Calculated results with some random noise added

| Crystal | Space group | System | Method | Remark | Result |
|---|---|---|---|---|---|
| α-aluminum oxide | R-3c | Hf–O complex (Hf_Al–O_i) | approximate HSE06 | the host may rearrange around Hf_Al–O_i(-2); the host may rearrange around Hf_Al–O_i(-3); at or just beyond a band edge in HSE06 | Ec − ε(-3/-2) -0.41 eV |
| monoclinic hafnia | P21/c | Sn–O complex (Sn_Hf–O_i) | approximate HSE06 | - | Ec − ε(0/+1) 4.74 eV |
| alpha-quartz SiO2 | P3221 | As on Si's site next to Ga on Si's site | approximate HSE06 | - | pair binding energy (positive if bound) for As_Si• + Ga_Si× -> (As_Si–Ga_Si)• 0.3 eV |
| molybdenum disulphide | P63/mmc | Ag_i diffusion, bulk 2H, 1+ charge state | approximate r²SCAN | - | E_mig within the (0 0 1) plane 0.72 eV |
| wurtzite gallium nitride | P63mc | B–N complex (B_Ga–N_i) | approximate HSE06 | - | pair binding energy (positive if bound) for B_Ga× + N_i• -> (B_Ga–N_i)• 1.4 eV |
| 4H-SiC | P63mc | Ge on Si's site next to O on C's site | approximate HSE06 | - | pair binding energy (positive if bound) for Fermi level at the valence band maximum 0.16 eV |
| bixbyite indium(III) oxide | - | Sn–O complex (Sn_In–O_i) | approximate HSE06 | - | pair binding energy (positive if bound) for neutral pair from neutral constituents 0.12 eV |
| MgO | Fm-3m | Sc on Mg's site next to interstitial H | approximate HSE06 | at or just beyond a band edge in HSE06 | ε(-1/0) − Ev 6.94 eV |